Estimates for ideal, clean interfaces

Task: estimate the ML-r²SCAN+rVV10 result for monoclinic Co2Al9(011)/hexagonal Mg(10-11).
Answer: work of separation 1.88 J/m²

Task: estimate the ML-r²SCAN+rVV10 result for I4/mcm Zr2Si(101) on Fd-3m Si(110) (remark: this method failed a lab check: work of separation).
Answer: work of separation 2.91 J/m²

Q: What does ML-r²SCAN+rVV10 give for α-V3S(110)/tetragonal TaTe4(100)?
A: The work of separation is 1.28 J/m².

Q: What does ML-r²SCAN+rVV10 give for trigonal CaIr2P2(10-10)/tetragonal Sr4As2O(001)?
A: The work of separation is 1.66 J/m².

Task: estimate the ML-r²SCAN+rVV10 result for a Fe(110)/Ga2O3(100) (β-gallia structure) stack (remark: this method failed a lab check: a work of adhesion's change between two substrates).
Answer: work of separation 1.39 J/m²

Q: What does ML-r²SCAN+rVV10 give for monoclinic Pd7Se2(001)/cubic LaZn(100)?
A: The work of separation is 3.69 J/m².

Q: What does ML-r²SCAN+rVV10 give for orthorhombic IrGe(011)/α-W(110)?
A: The work of separation is 4.16 J/m².

Task: estimate the ML-r²SCAN+rVV10 result for cubic Ag2O(110)/cubic CdTe(110).
Answer: work of separation 1.24 J/m²

Task: estimate the ML-r²SCAN+rVV10 result for rhombohedral Bi(0001)/MAX-phase Ti2GaN(0001).
Answer: work of separation 1.72 J/m²

Q: What does ML-r²SCAN+rVV10 give for orthorhombic Ru2Si(010)/half-Heusler ThNiSn(110) (remark: this method failed a lab check: work of separation)?
A: The work of separation is 3.23 J/m².

Q: What does ML-r²SCAN+rVV10 give for CsCl-type YbIn(110)/CsCl-type PrHg(110)?
A: The work of separation is 1.97 J/m².

Q: What does ML-r²SCAN+rVV10 give for orthorhombic GeSe(100)/α-Mg3Sb2(0001)?
A: The work of separation is 0.63 J/m².